Estimated by a model fitted to DFT

formula & functional & remark & work of separation [J/m²] \\
\hline
Pnma SrRuO3(010) on P4/nmm AgLaOS(001) & ML-estimated r2SCAN+rVV10 & this method failed a lab check: work of separation & 1.9 \\
Pmn21 Cu3AsS4(010) on Pna21 ZnCl2(100) & ML-estimated r2SCAN+rVV10 & - & 0.6 \\
I-42d AgGaTe2(110) on I-42d CdSnAs2(101) & ML-estimated r2SCAN+rVV10 & - & 0.6 \\
Nb₂O₅(100) covered by Al(111) & ML-estimated r2SCAN+rVV10 & this method failed a lab check: a work of adhesion's change between two substrates & 1.2 \\
LaNi₂(110) [Fd-3m]/LiZn(100) [Fd-3m] junction & ML-estimated r2SCAN+rVV10 & - & 2 \\
CdSnAs₂(100) [I-42d]/YCuO₂(11-22) [P6₃/mmc] junction & ML-estimated r2SCAN+rVV10 & - & 0.9 \\
Pd₃Te₂(010) [Cmcm]/IrGe(001) [Pnma] junction & ML-estimated r2SCAN+rVV10 & - & 2.2 \\
P6222 NbSi2(10-10) on Fm-3m Fe3Al(110) & ML-estimated r2SCAN+rVV10 & - & 3.6 \\
GdAlO₃(001) [Pnma]/ZrO₂(100) [P4₂/nmc] junction & ML-estimated r2SCAN+rVV10 & - & 2.3 \\
PtIn₂(111) [Fm-3m]/BaMg₂P₂(0001) [P-3m1] junction & ML-estimated r2SCAN+rVV10 & this method failed a lab check: work of separation & 1.6 \\
PdGe(111) [Pnma]/MgBr₂(0001) [P-3m1] junction & ML-estimated r2SCAN+rVV10 & this method failed a lab check: work of separation & 0.4 \\
VRh₃(110) [Pm-3m]/CdSe(110) [F-43m] junction & ML-estimated r2SCAN+rVV10 & this method failed a lab check: work of separation & 2 \\
P-6m2 NbN(10-11) on Fddd Ag2SO4(001) & ML-estimated r2SCAN+rVV10 & this method failed a lab check: work of separation & 2.5 \\
CuZn(110) on Sn-ended SrSnO3(010) (orthorhombic perovskite structure) & ML-estimated r2SCAN+rVV10 & this method failed a lab check: a work of adhesion's change between two substrates & 1.6 \\
HfSi(210) [Pnma]/SrSb₂O₆(10-12) [P-31m] junction & ML-estimated r2SCAN+rVV10 & this method failed a lab check: work of separation & 2.4 \\
Ta₃B₂(110) [P4/mbm]/Sn(101) [I4₁/amd] junction & ML-estimated r2SCAN+rVV10 & - & 3.4 \\
YSi₂(10-11) [P6/mmm]/ZrSe₃(001) [P2₁/m] junction & ML-estimated r2SCAN+rVV10 & this method failed a lab check: work of separation & 0.7 \\
RhSi(110) [P2₁3]/CuAl(001) [C2/m] junction & ML-estimated r2SCAN+rVV10 & - & 2.6 \\
MgAu(110) [Pm-3m]/GaN(110) [F-43m] junction & ML-estimated r2SCAN+rVV10 & this method failed a lab check: work of separation & 2.5 \\
NiF₂(100) [P4₂/mnm]/CuRhO₂(10-14) [R-3m] junction & ML-estimated r2SCAN+rVV10 & - & 1.5 \\
Pm-3m SrTl(110) on R-3m La2GeI2(0001) & ML-estimated r2SCAN+rVV10 & this method failed a lab check: work of separation & 0.5 \\
NbSi₂(10-10) [P6₂22]/InOF(011) [Fddd] junction & ML-estimated r2SCAN+rVV10 & this method failed a lab check: work of separation & 2 \\
KLaO₂(0001) [R-3m]/PbTi₃O₇(001) [P2₁/m] junction & ML-estimated r2SCAN+rVV10 & - & 0.6 \\
Fm-3m TmN(100) on F-43m BeSe(100) & ML-estimated r2SCAN+rVV10 & - & 1.3 \\